Estimates, from a fitted model

SrRuSO6 sample notes — ML-estimated fundamental band gap should be 1.04 electron volts.

Pr2MoSi2 sample notes — ML-estimated highest phonon frequency should be 367 cm⁻¹.

ZrSe sample notes — ML-estimated bulk modulus should be 116 GPa.

Sr2Fe0.74Ni0.25Te0.855W0.045O6 sample notes — ML-estimated highest phonon frequency should be 754 cm⁻¹.

CoOsF6 sample notes — ML-estimated refractive index should be 1.58.

Bi2RuBrO4 sample notes — ML-estimated highest phonon frequency should be 653 cm⁻¹.

BNaS3Zn sample notes — ML-estimated fundamental band gap should be 2.67 electron volts.

AlH4Rb sample notes — ML-estimated volume per atom should be 17.78 Å³.

PrSbSe2O sample notes — ML-estimated room-temperature thermal conductivity should be 0.0242 W/(cm K).

Y2Pd sample notes — ML-estimated formation enthalpy should be -0.65 eV/at..

Ag2Ga2SiSe6 sample notes — ML-estimated fundamental band gap should be 2.17 electron volts.

Sr3SbBr0.092N0.828O0.06 sample notes — ML-estimated fundamental band gap should be 1.16 electron volts.